ML estimates for real and hypothetical materials (not simulated directly)

Within an ML model of a dielectric-dependent hybrid + SOC, the La0.5Bi0.5Al0.25Sc0.75O3–KNbO3 heterointerface, (001) orientation, at the in-plane lattice constant of KNbO3 (remark: this method failed a lab check) is found to have a hole barrier from the first layer into the second of 0.76 eV.